Machine-learning estimates, not calculations

When one Ta atom in place of a host Zr atom next to a vacancy on the Hf sublattice in Hf0.5Zr0.5O2 in hafnia's polar orthorhombic form, with Hf and Zr in alternate (001) planes is calculated with ML-predicted HSE06 (remark: shallow levels aren't counted), the charge transition level (+1/0) below the conduction band minimum is 4.19 eV.
We ran ML-estimated HSE06 on the O monovacancy directly beside the Ag-on-Zn substitution in wurtzite ZnO in P63mc (remark: shallow levels aren't counted) and found that its transition level for +2/+1 relative to the VBM is 0.17 eV.
When a complex of a single Sn atom replacing C and the Ge_Si substitutional defect at nearest-neighbour separation in 4H-SiC is calculated with surrogate HSE06 (remark: shallow levels aren't counted), the E(+2/+1) − E_VBM is 0.27 eV.
When a complex of a Mg_Si substitution and P on the O site in α-quartz SiO2 is calculated with ML-predicted HSE06, the binding energy (positive if they attract) (Mg_Si(0) + P_O(+1) → Mg_Si–P_O(+1)) is 6.07 eV.
When C in place of one Si atom next to Fe substituting for Si in β-Si3N4 is calculated with surrogate HSE06 (remark: shallow levels aren't counted), the position of the 0/-1 level above the VBM is 1.39 eV.
We ran surrogate HSE06 on substitutional Ba on the Hf site and the La-on-Hf substitution side by side in monoclinic HfO2 and found that its binding energy with the Fermi level at the conduction band's bottom is -0.08 eV.
When the La_Sn-Sb_Sn pair in rutile SnO2 is calculated with ML-estimated HSE06, the fixed-charge binding energy (q = 0) is 0.56 eV.
We ran estimated HSE06 on N on O's site next to Na on Y's site in bixbyite Y2O3 (remark: shallow levels aren't counted) and found that its CBM-referenced depth of ε(-2/-3) is 2.18 eV.
We ran estimated HSE06 on Ta occupying one W site adjacent to Fe occupying one W site in 2H-WSe2 in P63/mmc and found that its binding energy of the neutral pair is 0.13 eV.
We ran surrogate HSE06 on the V_Si-Be_i pair in silicon and found that its complex binding energy, v_Si(0) + Be_i(+1) → v_Si–Be_i(+1) is 2.18 eV.
When I occupying one N site paired with O at a site normally held by N at nearest-neighbour distance in cubic BN is calculated with estimated HSE06, the binding energy (positive if they attract) (Fermi level at the valence band's top) is -1.3 eV.
When Pt_i^+1 in ZnTe (zinc-blende) is calculated with ML-HSE06, the activation energy for migration is 0.41 eV.